| compound | space group | case | theory | formation energy of a close antisite pair [eV] |
|---|---|---|---|---|
| strontium titanium oxide (SrTiO$_3$) | I4/mcm | Ti–Sr exchange defect, charge: 0 | ML-r2SCAN | 5.4 |
| Ba1 La2 Mo1 O6 | P2$_1$ | Ba–La exchange defect, charge: 0 | ML-r2SCAN | 0.6 |